Approximate values: calculated results with some random noise added.

According to approximate hybrid DFT (HSE06), the binding energy (positive if they attract) (N_O(-1) + Ta_Hf(-5) → N_O–Ta_Hf(-6)) for the Ta–N complex (Ta_Hf–N_O) in HfO2 (No. 29) (remark: some electrons of N_O–Ta_Hf(-6) may be the host's own; N_O–Ta_Hf(-6) may not be converged; some electrons of Ta_Hf(-5) may be the host's own; Ta_Hf(-5) may not be converged) equals about -0.3 eV.
Estimated hole barrier from the first layer into the second for the In0.1875Ga0.8125As0.625P0.375/AlAs0.5625P0.4375 heterojunction, strained to GaAs (001) (approximate HSE06 with spin–orbit coupling): 0.6 eV.
If approximate r2SCAN+rVV10 with HSE06 band edges is used for cubic La2O3(110)/cubic MgAl2O4(110), the resulting conduction offset (film less substrate) is about -1.2 eV.
For the hole barrier from the first layer into the second for In0.75Ga0.25As0.4375P0.5625/InP on InP(001), the approximate HSE06 with spin–orbit coupling value is about 0.16 eV.
The approximate hybrid DFT (HSE06) functional places the metastable transition level below conduction band (+3/+2) for Al on Hf's site next to S on O's site in monoclinic HfO2 (P21/c) (remark: a level of Al_Hf–S_O may be missing) at 2.22 eV.
The value we adopt for the approximate DFT (r2SCAN) lowest energy found relative to the nearest pair (charge +1, 4.37 Å apart) of the Y–Ge complex (Y_Al–Ge_Al) in w-AlN is about -0.03 eV.
Our approximate r2SCAN+rVV10 with HSE06 band edges estimate of the valence offset (film less substrate) for P63/mmc Zr2N2S(0001) on P63/mmc WS2(0001) is -0.36 eV.
The approximate r2SCAN+rVV10 with HSE06 band edges number for the hole barrier from the lower sheet into the upper of a MgPSe3/WSi2N4 van der Waals heterostructure (remark: this method failed a lab check: barrier for holes) is 1.4 eV.
